Please note that all values here are machine-learned estimates of the indicated method's results, not actual calculations or measurements. Some random noise has been added.

For the segregation energy (best interface site versus semiconductor bulk, negative values favour pile-up) of the Li_i defect at the Si(110) face beneath a layer of Ta (remark: an idealized interface), estimated DFT-r2SCAN yields about -0.53 eV.
Within estimated DFT-HSE06, the binding energy (positive if they attract) (between neutral defects) for C on Si's site next to Pd on Si's site in zinc-blende SiGe (F-43m, an ordered alloy) comes to about 0.1 eV.
Evaluating the total complex binding energy (summed formation energies of the neutral constituents minus that of the neutral cluster) for the vacancy-dopant cluster N2AlV in diamond-cubic Ge (Fd-3m, cubic) with estimated DFT-HSE06 gives 3.7 eV.
When the Na_i–Mo_i pair in 3C-carborundum is treated with estimated DFT-HSE06, the association energy (positive if bound) for neutral defects is about 2.2 eV.
The estimated DFT-HSE06 number for the binding energy (positive if they attract) (between neutral defects) of Ga on Si's site next to interstitial N in diamond cubic Si (Fd-3m) is about 0.9 eV.
Estimated DFT-HSE06 pair binding energy for neutral pair from neutral constituents (> 0 is attractive) for Y on Ge's site next to interstitial H in diamond-cubic Ge (Fd-3m): 2.2 eV.
Going by estimated DFT-HSE06, the attachment energy (one extra neutral interstitial joining a neutral cluster, positive if bound) for the complex formed when an interstitial nickel atom joins a vacancy with one B on neighbouring lattice sites in diamond cubic Si (Fd-3m) should be 3.7 eV.
Estimated DFT-HSE06 puts the association energy (> 0 is attractive) for neutral defects for vanadium at an interstitial site neighboring nickel at an interstitial site in ferroelectric orthorhombic hafnium oxide at 0.4 eV.
We report the estimated DFT-HSE06 pairing energy (neutral pair from neutral constituents, energy cost of separating the pair) for a complex of an interstitial Mn atom and an interstitial Sc atom in A-La2O3 as about 0.77 eV.
